Hf2InBiB [P-6m2], (21-31) surface plane
functional: ML-r2SCAN
vacuum work function: 4.03 eV

film of cubic KCl(100) on tetragonal AgGaSe2(101)
functional: ML-r2SCAN+rVV10
remark: this method failed a lab check
work of separation: 0.22 J/m^2

La2SnTe [I41/amd]
functional: ML-r2SCAN+rVV10
plasma energy ħω_p: 1.48 eV

amorphous aluminum-tellurium-selenium (11 at.% Al, 67 at.% Te and 22 at.% Se)
functional: ML-r2SCAN+rVV10
remark: a learned potential made the glass
density ρ: 5.22 g/cm³